## (001)-oriented TbCuIn2 surface (space group I4/mmm)
ML-r2SCAN results
surface energy: 1.12 J/m2

## amorphous Ge7S76Te17
ML-r2SCAN+rVV10 results
remark: a learned potential made the glass
material density: 2.99 g/cc

## ZrNiC (space group P-62m)
ML-r2SCAN results
bulk modulus B: 223 GPa

## a-HfO2 with a Pt3Ag metal gate
ML-r2SCAN results
remark: a learned potential made the glass
unrelaxed work of separation: 1.28 J/m2

## a-ZnO-SnO2-Ga2O3 (molar ratio 52.3:34.1:13.6)
ML-r2SCAN+rVV10 results
remark: a learned potential made the glass
material density: 5.93 g/cc

## Ca2AlMoO6 (space group P21/c)
ML-r2SCAN+U results
G: 99 GPa

## Zr2Fe3Si (space group P3112), (11-20) surface
ML-r2SCAN results
work function φ: 3.82 eV

## InP (space group F-43m), Cd on In's site
ML-r2SCAN+rVV10 with HSE06 band edges results
remark: further charges may be stable
ε(−/0) − E_v: 0.05 eV

## ZnAs2 (space group P43212), Zn migration by the vacancy mechanism, charge: 2, path: the easiest
ML-HSE06 on a learned potential's paths results
migration barrier: 1.11 eV

## Cr13Se2 (space group P-1)
ML-r2SCAN results
plasma energy: 1.25 eV

## (221)-oriented ThBeB3 surface (space group P4/mbm)
ML-r2SCAN results
surface energy: 1.85 J/m2

## BL NbTe2
ML-r2SCAN+rVV10 results
remark: this method failed a lab check
interfacial work of separation: 0.452 J/m2

## IrO2(110) contact to 1L-BiOI
ML-r2SCAN+rVV10 results
unrelaxed work of separation W_sep: 0.72 J/m2

## Ge3W2O12 (space group P-1)
ML-PBE0 results
optical permittivity ε_opt: 3.94

## Fm-3m YH2(111) on P42/nmc HfO2(001), fit 2
ML-r2SCAN+rVV10 with HSE06 band edges results
remark: this method failed a lab check
electron Schottky barrier: 1.17 eV

## (110)-oriented SrCa2N2 surface (space group Ibca), from the bulk band edges
ML-HSE06 results
VBM depth below vacuum: 2.65 eV

## (11-20)-oriented LiCo5Ni3 surface (space group P-3m1)
ML-r2SCAN results
surface energy: 2.07 J/m2

## film of Li2O(111) [Fm-3m] on Bi2MoO6(100) [Pca21]
ML-r2SCAN+rVV10 with HSE06 band edges results
VBO (Li2O relative to Bi2MoO6): 0.71 eV

## In0.25Al0.6875Ga0.0625As/AlAs0.6875Sb0.3125 on InP(001)
ML-HSE06 + spin-orbit coupling results
remark: this method failed a lab check
CBO (AlAs0.6875Sb0.3125 relative to In0.25Al0.6875Ga0.0625As): 0.00 eV

## La3ZrTi2Cd3W (space group P-4m2)
ML-r2SCAN results
G: 24.9 GPa

## (0001)-oriented Ni3Pd2 surface (space group R-3m)
ML-r2SCAN+rVV10 results
surface energy: 1.57 J/m2

## V8Al7 (space group P-6)
ML-PBEsol + spin-orbit coupling results
ρ(300 K): 111 μΩ-cm

## NiSn2O5 (space group P-1), Ni and Sn on each other's sites, charge: 0
ML-r2SCAN results
energy cost of swapping two nearby atoms: 0.88 eV

## Fe2TiO4 (space group C2/m)
ML-r2SCAN+U, with HSE06's ε∞ results
static k value: 25.5